ZnLi<sub>2</sub>SeS in R3m, #160
functional: ML-G0W0 with spin-orbit coupling
estimated E<sub>gap</sub>: 3.60 eV